According to ML-HSE06 + SOC, the In$_{0.6875}$Al$_{0.3125}$P/Al$_{0.9375}$Ga$_{0.0625}$As$_{0.625}$Sb$_{0.375}$ heterojunction on Si(001) (remark: this method failed a lab check) has a band offset CBM(Al$_{0.9375}$Ga$_{0.0625}$As$_{0.625}$Sb$_{0.375}$) − CBM(In$_{0.6875}$Al$_{0.3125}$P) of -0.16 eV. At the ML-HSE06 + SOC level, Cd0.5625Mg0.4375S/MgS0.8125Se0.1875 on GaP(001) (remark: this method failed a lab check) shows a band offset CBM(MgS$_{0.8125}$Se$_{0.1875}$) − CBM(Cd$_{0.5625}$Mg$_{0.4375}$S) of 0.74 eV. According to ML-HSE06 + SOC, Al0.375Ga0.625N/Mg0.0625Zn0.9375O on Mg0.0625Zn0.9375O(0001) (remark: this method failed a lab check) has a band offset CBM(Mg$_{0.0625}$Zn$_{0.9375}$O) − CBM(Al$_{0.375}$Ga$_{0.625}$N) of -0.66 eV. At the ML-HSE06 + SOC level, the AlAs$_{0.3125}$Sb$_{0.6875}$/In$_{0.8125}$Ga$_{0.1875}$As heterojunction on GaSb(001) (remark: this method failed a lab check) shows a band offset CBM(In$_{0.8125}$Ga$_{0.1875}$As) − CBM(AlAs$_{0.3125}$Sb$_{0.6875}$) of -1.18 eV.